Pt3Sn(111) on Ni2B(112) (CuAl2 structure) was studied in ML-r²SCAN+rVV10 (remark: this method failed a lab check), where its ideal work of separation (W_sep) equals 3.52 J m⁻².
β-Al0.75In0.5Ga0.75O3/β-AlGaO3 on β-Al0.75Ga1.25O3(010) was studied in an ML model of a dielectric-dependent hybrid+SOC (remark: this method failed a lab check), where its conduction band discontinuity ΔEc (positive if higher in β-AlGaO3) equals 1.28 eV.
Within ML-r²SCAN+rVV10, melt-quenched amorphous Ge24As54Te15S7 (at.%) (remark: a learned potential made the glass) is found to have a formation energy per atom of 0.07 eV atom⁻¹.
Within ML-r²SCAN, tetragonal DyO4U (I4_1/amd) is found to have a modulus of elasticity in shear of 83 GPa.